| Crystal | Symmetry | System | Functional | Remark | Result |
|---|---|---|---|---|---|
| K<sub>x</sub>Ag<sub>1−x</sub>TaO<sub>3</sub> (x = 0.5)/LaAl<sub>x</sub>Sc<sub>1−x</sub>O<sub>3</sub> (x = 0.25), (001) orientation, at the in-plane lattice constant of LaScO<sub>3</sub> | - | - | an ML model of a dielectric-dependent hybrid + spin-orbit coupling | this method failed a lab check | valence band offset (K<sub>0.5</sub>Ag<sub>0.5</sub>TaO<sub>3</sub> relative to LaAl<sub>0.25</sub>Sc<sub>0.75</sub>O<sub>3</sub>) 0.2 eV |
| Zn<sub>2</sub>Ge<sub>2</sub>As<sub>3</sub>P | C2, monoclinic | vanadium replacing Ge | ML-r2SCAN with HSE06 band edges | further charges may be stable | (+1/0) defect level above the top of the valence band 0.0 eV |
| ordered Na<sub>0.375</sub>K<sub>0.625</sub>Br | R-3m, rhombohedral | - | ML-r2SCAN+rVV10 | - | effective mass of a hole (m*<sub>h</sub>) 3.0 m₀ |
| (10-10) NiSc<sub>9</sub>Ge<sub>2</sub> surface | P6<sub>3</sub>/mmc, hexagonal | - | ML-RPBE | - | H adsorption energy (RPBE) -1.1 eV |
| monolayer GaTe on TiN(110) | - | - | ML-r2SCAN+rVV10 with HSE06 band edges | this method failed a lab check | n-type barrier height 0.4 eV |
| (010) ZnBON surface | Pca2<sub>1</sub>, orthorhombic | from the bulk band edges | ML-r²SCAN | - | ionization potential 5.7 eV |
| Ta4Co5Sb5 | I-4 | (102) surface | ML-r²SCAN | - | ionization potential 4.4 eV |
| W<sub>2</sub>BaO<sub>7</sub> | I4/mmm, tetragonal | - | ML-r²SCAN | - | predicted energy gap 1.2 eV |
| (010) Ga<sub>5</sub>Rh<sub>6</sub>Mn surface | Cmmm, orthorhombic | - | ML-r²SCAN | - | vacuum work function 4.8 eV |
| GaCrGeSe<sub>3</sub>S | Pnma, orthorhombic | - | ML-r2SCAN+rVV10 | - | effective mass of a hole (m*<sub>h</sub>) 1.1 m₀ |
| Be<sub>2</sub>P<sub>2</sub>S<sub>6</sub> | C2/m, monoclinic | - | ML-r2SCAN+rVV10 | without LO-TO splitting | ω<sub>max</sub>(Γ) 670 cm-1 |
| Pt3V2Se8 | Pbam | (110) surface | ML-r²SCAN | - | ionization potential 5.3 eV |
| Ta<sub>2</sub>O<sub>9</sub>S<sub>2</sub> | Pbcn, orthorhombic | - | ML-r2SCAN+D4 | - | static relative permittivity 17 |
| fluorite-type PrH<sub>2</sub>(111)/rhombohedral InF<sub>3</sub>(01-12) interface, fit 2 | - | - | ML-r2SCAN+rVV10 | this method failed a lab check | work of separation 2.0 J m-2 |
| Ba<sub>0.5</sub>Pb<sub>0.5</sub>Hf<sub>0.25</sub>Sn<sub>0.75</sub>O<sub>3</sub>/Sr<sub>0.5</sub>Pb<sub>0.5</sub>Sn<sub>0.75</sub>Ti<sub>0.25</sub>O<sub>3</sub>, (001) orientation, at the in-plane lattice constant of SrTiO<sub>3</sub> | - | - | an ML model of a dielectric-dependent hybrid + spin-orbit coupling | this method failed a lab check | conduction band offset (Sr<sub>0.5</sub>Pb<sub>0.5</sub>Sn<sub>0.75</sub>Ti<sub>0.25</sub>O<sub>3</sub> relative to Ba<sub>0.5</sub>Pb<sub>0.5</sub>Hf<sub>0.25</sub>Sn<sub>0.75</sub>O<sub>3</sub>) 0.2 eV |
| BeC7N8 | Pna21 | - | ML-r2SCAN+rVV10 | - | effective mass of a hole (m*<sub>h</sub>) 5 m₀ |
| (20-1) Sc<sub>2</sub>S<sub>2</sub>Se surface | C2/c, monoclinic | from the bulk band edges | ML-HSE | - | ionization potential 6.2 eV |
| amorphous Si53Al33Ta14 oxynitride with 10% N | - | - | ML-r²SCAN | a learned potential made the glass | formation energy -2.7 eV/atom |
| AgIrS2 | P21/m | (113) surface | ML-r²SCAN | - | ionization potential 5.4 eV |
| interface between NiSb<sub>2</sub> and SiGe(001) | - | - | ML-r²SCAN | - | interface energy 0.7 J m-2 |
| Al<sub>5</sub>C<sub>3</sub>N | P6<sub>3</sub>/mmc, hexagonal | Mg in an interstitial position (Mg<sub>i</sub>) | an ML model of the study of a defect (r2SCAN, against HSE06's band edges) | further charges may be stable | defect formation energy at mid-gap under the most favorable growth conditions 2.2 eV |
| GaRu<sub>4</sub>Ta<sub>3</sub> | P4/mmm, tetragonal | - | ML-r²SCAN | - | plasma frequency 3.9 eV |
| MnTi<sub>3</sub>Hf<sub>2</sub>Si<sub>2</sub>C | Cmm2, orthorhombic | - | ML-r²SCAN | - | plasma energy ħω_p (r2SCAN) 2.1 eV |
| TiPt7Ga2 | I4/mmm | - | ML-r²SCAN | - | predicted energy gap 0.0 eV |